# Approximate values from a learned model

ML-r2SCAN with HSE06's shift run on amorphous Ni67Lu12Ti11Al10 oxide (remark: a learned potential made the glass; this method failed a lab check) finished: predicted Tauc band gap = 4.14 eV